Surrogate-model predictions for materials that may not exist.

Calculations on In3SbAs2 (#36) with ML-DFT-HSE06 yield a predicted band gap of 0.44 eV. Calculations on a-Al0.4Sr0.33Si0.27O1.47 with ML-DFT-r2SCAN (remark: a learned potential made the glass) yield a formation energy of -3.17 eV/atom. With ML-r2SCAN+rVV10, we obtain for Ba7SnBi2Te4S (#166) (evaluated at temperature T = 300 K) an isotopically pure lattice thermal conductivity of 1.94 W/(m K). Calculations on Fm-3m Co2MnGe(100) on Pn-3m Cu2O(110) with ML-r2SCAN+rVV10 with HSE06 band edges (remark: this method failed a lab check) yield an electron barrier of 0.84 eV.